Task: estimate the ML-r2SCAN meta-GGA result for a neutral vacancy on the phosphorus sublattice in orthorhombic CaZrP2 [Pmmn, No. 59] (P-rich).
Answer: energy of formation with atoms fixed at their unrelaxed positions 2.99 eV

Task: estimate the ML-r2SCAN meta-GGA result for a neutral vacancy on the titanium sublattice in orthorhombic ScTiN [Cmmm, No. 65] (Ti-rich).
Answer: energy of formation with atoms fixed at their unrelaxed positions 4.18 eV

Q: What does ML-r2SCAN meta-GGA give for a neutral vacancy on the iron sublattice in hexagonal Sc6FeTe2 [P-62m, No. 189] (Fe-rich)?
A: The energy of formation with atoms fixed at their unrelaxed positions is 1.27 eV.

Task: estimate the ML-r2SCAN meta-GGA result for a neutral vacancy on the cesium sublattice in trigonal CsPd2Se3 [P-3m1, No. 164] (Cs-rich).
Answer: energy of formation with atoms fixed at their unrelaxed positions 3.51 eV